# Output of a DFT surrogate for materials that may not exist (not simulated directly)

ML-r2SCAN+rVV10 gives Pnnm CrB4(101) on R-3m Bi2Se3(0001) a shortest nearest-neighbour distance across the interface of 2.1 angstrom.